Surrogate-model predictions

rhombohedral cesium germanium iodide (11-20) covered by CsCl-type TbZn(110) | ML-estimated r²SCAN+rVV10 (remark: this method failed a lab check: work of separation) | work of separation: 1.44 J/m²
monoclinic gallium(III) selenide (010) covered by rhombohedral arsenic(0001) | ML-estimated r²SCAN+rVV10 (remark: this method failed a lab check: work of separation) | work of separation: 0.28 J/m²
tetragonal praseodymium oxychloride (001) covered by orthorhombic FeAl3Si2(001) | ML-estimated r²SCAN+rVV10 (remark: this method failed a lab check: work of separation) | work of separation: 0.64 J/m²
tetragonal zirconium silicon selenide (001) covered by hexagonal molybdenum mononitride (10-10) | ML-estimated r²SCAN+rVV10 | work of separation: 0.66 J/m²
Im-3m Li(110) on Pm-3n V3Si(100) | ML-estimated r²SCAN+rVV10 | work of separation: 2.07 J/m²
cubic zinc sulfide (110) covered by zinc-blende aluminum antimonide (110) | ML-estimated r²SCAN+rVV10 | work of separation: 0.47 J/m²
Pm-3m Sr3SnO(100) on P63/mmc Ti2AlC(0001) | ML-estimated r²SCAN+rVV10 | work of separation: 2.11 J/m²
hexagonal rhenium(0001) covered by hexagonal nickel nitride (11-21) | ML-estimated r²SCAN+rVV10 | work of separation: 4.79 J/m²
Pm-3m TiTc(110) on C2/m Zn2V2O7(021) | ML-estimated r²SCAN+rVV10 (remark: this method failed a lab check: work of separation) | work of separation: 2.68 J/m²
perovskite potassium magnesium hydride (110) covered by cubic PtSn2(110) | ML-estimated r²SCAN+rVV10 (remark: this method failed a lab check: work of separation) | work of separation: 0.73 J/m²
chromium(110) on top of nickel monosilicide (210) | ML-estimated r²SCAN+rVV10 (remark: this method has passed no lab check, and failed one on pairs that react) | work of separation: 3.67 J/m²
hexagonal tungsten diselenide (0001) covered by orthorhombic YGe(001) | ML-estimated r²SCAN+rVV10 (remark: this method failed a lab check: work of separation) | work of separation: 0.65 J/m²